A machine-learned model estimated all of the following values to approximate the stated functional; they are not calculations or measurements. Some random noise has been added.

Next is a single Zr interstitial bound to the vacancy-centred Te3V cluster in Ge (germanium), where surrogate HSE puts the sequential binding energy (energy with which the preformed neutral cluster holds one further neutral interstitial) at 1.94 eV.
Entry for GdSi₂ on Ge(111) with one S atom in place of a host Ge atom at the interface (remark: an idealized interface): surrogate r²SCAN dopant segregation energy (positive if the dopant prefers the semiconductor interior to every interface site) = about -3.0 eV.
Surrogate HSE | the Mn_{i}–In_{Zn} center in wurtzite OZn (P63mc) | Eb (neutral pair from neutral constituents, energy released on pairing) | about 0.7 eV
Within the surrogate HSE approximation, the neutral complex binding energy for an added Pd atom on top of the layer in the first coordination shell of a single Na adatom in single-layer MoS₂ takes the value 1.6 eV.
Applied to the LaB₆/Si(100) heterointerface hosting an extra vanadium atom between lattice sites (remark: an idealized interface), surrogate r²SCAN gives the segregation energy per atom (most stable interface position minus a position inside the semiconductor) as -1.91 eV.
Note that the surrogate r²SCAN segregation energy per atom (most stable interface position minus a position inside the semiconductor) for an extra W atom between lattice sites at the buried interface of IrGe (MnP type)-covered Ge(110) (remark: an idealized interface) is -3.1 eV.
Surrogate HSE | the vacancy-centred P4V cluster in diamond cubic Si (Fd-3m) with interstitial Cu attached (remark: all defects neutral) | interstitial-to-cluster binding energy | about 3.4 eV
If you need the pair binding energy for neutral defects (> 0 is attractive) for the Cu-Al pair (Cu(Sr)–Al(Sr)) in tetragonal strontium titanate, surrogate HSE gives about 2.93 eV.
Result for Ag(111) in contact with Co2Si-type Ni₂Si(210) across an interface containing 2.4e14 N atoms per square centimetre (remark: not checked against measurements), surrogate r²SCAN level, relaxed work of adhesion: 1.63 J m⁻².
Our surrogate r2SCAN+rVV10 estimate of the work of separation (relaxed, with the impurity staying on whichever surface gives the lower energy) for Ni(111) on Ta-terminated TaN(0001) (ε-TaN type) with C at a dose of 2.9e14 cm^-2 trapped beneath the film (remark: this method has passed no lab check, and failed one on pairs that react) is 5.5 J m⁻².
At the surrogate HSE level, the binding energy (positive if they attract) (between neutral defects) for the Pt<sub>Ge</sub>-Na<sub>i</sub> complex in zinc blende SiGe (alloy with ordered site occupancy) is 1.35 eV.
Within surrogate r²SCAN, the work of separation (relaxed, with the impurity staying on whichever surface gives the lower energy) for Ga(010) bonded to TiO₂(110) (rutile type) with 10.5 F atoms per square nanometre in between (remark: not checked against measurements) comes to 1.2 J m⁻².
Result for the O-Se pair (O_i–Se_Si) in zinc blende SiGe (No. 216, an ordered alloy), surrogate HSE level, binding energy for neutral defects (> 0 is attractive): about 0.7 eV.
Method: surrogate HSE; property: binding energy (positive if they attract) (between neutral defects); structure: a defect pair of a native oxygen interstitial and hydrogen at the oxygen position (O_i–H_O) in ceria (CeO2) (Fm-3m, no. 225); value: 3.0 eV.
Q: What is the surrogate HSE E_bind (positive if bound) for neutral pair from neutral constituents for Mg on Si's site next to interstitial W in zinc-blende SiGe (F-43m, an ordered alloy)? A: 1.64 eV.
